Surrogate-model predictions

estimated r2SCAN run on HfO2, In_Hf–V_Hf pair with charge -5, polar orthorhombic finished: migration barrier = 2.42 eV
estimated r2SCAN run on Ge (Fd-3m), +1 state of Ru interstitial, diamond-cubic finished: migration enthalpy = 0.65 eV
ML-r2SCAN run on 4H-SiC, As_Si + V_Si complex in the 0 charge state finished: long-range migration barrier = 4.54 eV
ML-r2SCAN run on Si3N4, Zr interstitial carrying total charge 0, β-phase finished: diffusion barrier = 0.64 eV
ML-estimated HSE06 run on BeO (P63mc), Bi_int^+5, wurtzite finished: migration barrier = 3.75 eV